Values estimated by a neural network for materials that may not exist.

Q: What does ML-DFT-r2SCAN give for O12Os6Sr in R-3?
A: The cell volume per atom is 12.0 Å3/atom.

Q: What does ML-DFT-r2SCAN give for MnMoPt2 in P4/mmm?
A: The E is 315 GPa.

Task: estimate the ML-DFT-r2SCAN result for Sr7CaGe4 in Pnma (at 300 K).
Answer: wavenumber below which vibrational modes carry 50% of the heat current 33.0 cm⁻¹

Task: estimate the ML-r²SCAN+rVV10 and r²SCAN result for P2SeSr4 in I-42d.
Answer: k²_max (thickness-shear mode) 2.4 %

Q: What does ML-DFT-r2SCAN give for Al3GdPt2 in P6/mmm?
A: The largest principal plasma frequency is 5.44 eV.

Q: What does ML-DFT-r2SCAN give for Ca3S14Sb3Y2 in C2/m?
A: The DOS at the Fermi level (SOC included) is 0.146 per eV per atom.

Q: What does ML-r²SCAN+SOC give for C16H6AuCuF10N2 in P1?
A: The r²SCAN bandgap including SOC is 2.34 eV.

Q: What does ML-r²SCAN+rVV10 give for Ac2In4IrAu3 in P4/mmm?
A: The largest principal plasma frequency is 4.82 eV.

Task: estimate the ML-DFT-r2SCAN result for B2NaNbO6 in Pmn2_1.
Answer: highest transverse thin-film piezoelectric coefficient e_31,f 0.83 C/m²

Q: What does ML-r²SCAN+rVV10 with HSE06 band edges give for Cr5B3(112) [I4/mcm] on top of Sr3As4(010) [Fdd2] (remark: this method failed a lab check)?
A: The p-SBH is 0.70 eV.

Q: What does ML-DFT-r2SCAN give for Ru3Ta7O20 in Cmmm?
A: The wavelength of the dip in reflectivity is 536 nm.

Q: What does ML-r²SCAN+SOC give for Sr4AsSe2Cl in I4/mmm?
A: The spin-splitting energy ΔE (VB) is 0.00 meV.

Task: estimate the ML-r²SCAN with HSE06 band edges result for a substitutional C impurity at the O site in BaCd2O3 in Pmmn (under the most favorable growth conditions for the defect) (remark: further charges may be stable).
Answer: formation energy at the VBM for charge state +1 3.79 eV

Q: What does ML-DFT-r2SCAN give for Ga6Mn2P in P2_12_12?
A: The zero-point energy (ZPE) is 31.4 meV atom⁻¹.

Q: What does ML-r²SCAN+SOC give for BiCl5LaSn in I4/m?
A: The VB spin-splitting coefficient α is 0.0000 eV Å.

Q: What does ML-DFT-r2SCAN give for Cr2CuO8Y in Pna2_1?
A: The intensity of the strongest IR band is 2791 km/mol.

Task: estimate the ML-DFT-r2SCAN result for AsLa8S5 in Cmme.
Answer: luminous transmittance of a 10 nm thick film 63.9 %

Task: estimate the ML-r²SCAN+U result for Ge2LiO12Pb2Si2Sn in P1.
Answer: predicted lowest direct bandgap 1.69 eV

Task: estimate the ML-r²SCAN+rVV10 result for tantalum(111) [Im-3m] grown on cadmium oxide (100) [Fm-3m], fit 2.
Answer: dipole-induced potential shift at the interface 0.32 eV

Task: estimate the ML-r²SCAN+SOC result for (C6H18O2)Cl2 in P-1.
Answer: conduction-band spin splitting Δ_c 0.0 meV

Task: estimate the ML-DFT-r2SCAN result for BaAlTe2F in I-4.
Answer: hole-polaron mass m_pol 1.14 m_0

Task: estimate the ML-DFT-r2SCAN result for Bi2CuO6Pd in P2_1/c.
Answer: shear sound velocity 2.14 km/s

Task: estimate the ML-DFT-r2SCAN result for Mg5Zn4 in C2/m.
Answer: imaginary dielectric function ε_2 (interband only) at 1 eV 51.4

Q: What does ML-r²SCAN+rVV10 with HSE06 band edges give for ruthenium(0001) [P6_3/mmc] on top of ruthenium monosilicide (110) [P2_13] (remark: this method failed a lab check)?
A: The p-SBH is 0.24 eV.